{"formula": "AlRe₃Mo₃C₁₁", "sg": "P6/mmm", "xc": "ML-r²SCAN", "permittivity at 633 nm (ε2)": 12.7}
{"formula": "Ag₂GaSn₅", "sg": "Pbam", "xc": "ML-r²SCAN", "permittivity at 633 nm (ε2)": 24.9}
{"formula": "Sc₁₆AgAl₄₇", "sg": "I4/mmm", "xc": "ML-r²SCAN", "permittivity at 633 nm (ε2)": 30.8}
{"formula": "Sc₃RhZnAl₂Sn₂", "sg": "Amm2", "xc": "ML-r²SCAN", "permittivity at 633 nm (ε2)": 20.1}
{"formula": "CaLa₃S₄", "sg": "P6₃/mmc", "xc": "ML-r²SCAN+rVV10", "permittivity at 633 nm (ε2)": 2.3}
{"formula": "Zr₆GeTe₂", "sg": "P-62m", "xc": "ML-r²SCAN", "permittivity at 633 nm (ε2)": 25.8}
{"formula": "TiPdCu₂", "sg": "P2₁/m", "xc": "ML-r²SCAN", "permittivity at 633 nm (ε2)": 23.4}
{"formula": "MoNbCo₂", "sg": "P4/mmm", "xc": "ML-r²SCAN", "permittivity at 633 nm (ε2)": 28.6}
{"formula": "Sc₂ZnIn₉", "sg": "P4/mmm", "xc": "ML-r²SCAN", "permittivity at 633 nm (ε2)": 25.9}
{"formula": "La₂Th₂Ge₈SbC", "sg": "Immm", "xc": "ML-r²SCAN", "permittivity at 633 nm (ε2)": 21.3}
{"formula": "CaAg2Sr10", "sg": "Fmmm", "xc": "ML-r²SCAN", "permittivity at 633 nm (ε2)": 4.5}
{"formula": "ScCa₃Rh₁₂", "sg": "P4/mmm", "xc": "ML-r²SCAN", "permittivity at 633 nm (ε2)": 21.3}
{"formula": "CuIr₂AlGa", "sg": "P4/mmm", "xc": "ML-r²SCAN", "permittivity at 633 nm (ε2)": 15.4}
{"formula": "LuCoSn", "sg": "P6₃mc", "xc": "ML-r²SCAN", "permittivity at 633 nm (ε2)": 19.6}
{"formula": "Ta₅Mo", "sg": "P-3m1", "xc": "ML-r²SCAN", "permittivity at 633 nm (ε2)": 13.4}
{"formula": "VCo₅SbPd₅Pt₃", "sg": "Cmc2₁", "xc": "ML-r²SCAN", "permittivity at 633 nm (ε2)": 29.2}
{"formula": "ordered Hf₂.₅Zr₂.₅Bi₃Pd", "sg": "P2/m", "xc": "ML-r²SCAN", "permittivity at 633 nm (ε2)": 19.7}
{"formula": "La₂Rh₂Ge", "sg": "Immm", "xc": "ML-r²SCAN", "permittivity at 633 nm (ε2)": 18.5}
{"formula": "Se₃MgAg₄", "sg": "P4/mmm", "xc": "ML-r²SCAN", "permittivity at 633 nm (ε2)": 4.6}
{"formula": "CsPtIr₂Te₆", "sg": "P-31m", "xc": "ML-r²SCAN+rVV10", "permittivity at 633 nm (ε2)": 9.0}
{"formula": "SrAgGe₄", "sg": "F-43m", "xc": "ML-r²SCAN", "permittivity at 633 nm (ε2)": 21.3}
{"formula": "BaEu₃Cu₈H₂₄", "sg": "P6₃mc", "xc": "ML-r²SCAN", "permittivity at 633 nm (ε2)": 2.6}
{"formula": "Y₂Fe₃Bi₈Ir₂Pt₄", "sg": "Pnma", "xc": "ML-r²SCAN", "permittivity at 633 nm (ε2)": 22.8}
{"formula": "PdAu₂Sn₂", "sg": "R-3m", "xc": "ML-r²SCAN", "permittivity at 633 nm (ε2)": 20.1}
{"formula": "Y₉Ti₆Sn₂BPd₂", "sg": "Pmm2", "xc": "ML-r²SCAN", "permittivity at 633 nm (ε2)": 17.7}
{"formula": "BaAu₂Sn₂", "sg": "P2₁/m", "xc": "ML-r²SCAN", "permittivity at 633 nm (ε2)": 13.6}
{"formula": "La₂MoIr₄Ge₃", "sg": "Pmma", "xc": "ML-r²SCAN", "permittivity at 633 nm (ε2)": 19.7}
{"formula": "Ba9La5TeS12", "sg": "P-3m1", "xc": "ML-r²SCAN", "permittivity at 633 nm (ε2)": 1.4}
{"formula": "ZnInSbAu₂", "sg": "P-3m1", "xc": "ML-r²SCAN", "permittivity at 633 nm (ε2)": 23.4}
{"formula": "La₆Mg₅Ga", "sg": "Cmmm", "xc": "ML-r²SCAN", "permittivity at 633 nm (ε2)": 20.1}
{"formula": "La₆SbP₂Te₃", "sg": "C2/m", "xc": "ML-r²SCAN+rVV10", "permittivity at 633 nm (ε2)": 2.9}
{"formula": "Ca₆Fe₂Sn₇", "sg": "I4mm", "xc": "ML-r²SCAN", "permittivity at 633 nm (ε2)": 18.8}